Machine-learning estimates, not calculations

4H-SiC, As_Si-Pd_Si pair by ML-HSE06 -> fixed-charge binding energy for As_Si(+1) + Pd_Si(0) → As_Si–Pd_Si(+1) 0.05 eV
low quartz (SiO2), Be_i-H_i complex by ML-estimated HSE06 -> binding energy associated with Be_i(0) + H_i(-1) → Be_i–H_i(-1) 0.46 eV
baddeleyite-type HfO2, Nb on Hf's site next to interstitial F by ML-estimated HSE06 -> defect-pair binding energy for Nb_Hf(+1) + F_i(-1) → Nb_Hf–F_i(0) 0.35 eV
wurtzite AlN, Mn_Al-Se_N complex by surrogate HSE06 -> binding energy associated with Mn_Al(0) + Se_N(+1) → Mn_Al–Se_N(+1) 0.65 eV
wurtzite ZnO, missing O atom next to a Li interstitial by estimated HSE06 -> equilibrium binding energy at mid-gap -0.63 eV
cubic GaAs, In at a site normally held by Ga directly beside Re on the Ga sublattice by estimated HSE06 -> binding energy (positive if they attract) (In_Ga(0) + Re_Ga(+1) → In_Ga–Re_Ga(+1)) 0.07 eV
HfZrO4 (space group Pc), Li substituting for Zr with a single Fe atom replacing Zr as its nearest neighbour, an ordered alloy by ML-predicted HSE06 -> energy lowering upon pairing, Fe_Zr(0) + Li_Zr(-1) → Fe_Zr–Li_Zr(-1) 0.63 eV
2H-MoS2, Na_Mo substitution next to substitutional phosphorus on the sulfur sublattice by ML-predicted HSE06 -> binding energy (positive if they attract) (Na_Mo(-1) + P_S(-1) + h⁺ → Na_Mo–P_S(-1)) 0.98 eV
bixbyite In2O3 (space group Ia-3), Sn-on-In substitution with Ca occupying one In site as its nearest neighbour by surrogate HSE06 -> binding energy of the 0 complex 0.47 eV
beta-Ga2O3 (space group C2/m), nearest-neighbor pair of Mo replacing a Ga atom and a La atom occupying a Ga site by estimated HSE06 -> binding energy of the complex formed via La_Ga(0) + Mo_Ga(+3) → La_Ga–Mo_Ga(+3) 0.12 eV
bulk hexagonal BN, Cl_N-Sb_B pair by surrogate HSE06 -> fixed-charge binding energy for Cl_N(+2) + Sb_B(+2) → Cl_N–Sb_B(+4) -2.37 eV
θ-Al2O3, F on the O sublattice paired with Se on the O sublattice at nearest-neighbour distance by ML-HSE06 -> charge-neutral pair binding energy 0.59 eV
β-Si3N4, single C atom replacing Si next to Mg substituting for Si by ML-HSE06 -> energy released by the reaction C_Si(0) + Mg_Si(-2) → C_Si–Mg_Si(-2) 0.62 eV
Cu2O (space group Pn-3m), Cl_O substitutional defect adjacent to the Cr_i defect by ML-HSE06 -> binding energy associated with Cl_O(+1) + Cr_i(+1) → Cl_O–Cr_i(+2) -0.43 eV
wurtzite GaN, F_N-Li_i pair by ML-predicted HSE06 -> binding energy (positive if they attract) (F_N(+2) + Li_i(+1) → F_N–Li_i(+3)) -1.01 eV
diamond cubic Si, nearest-neighbor pair of P in place of one Si atom and a La_Si substitution by ML-estimated HSE06 -> charge-conserving binding energy for La_Si(0) + P_Si(+1) → La_Si–P_Si(+1) 0.81 eV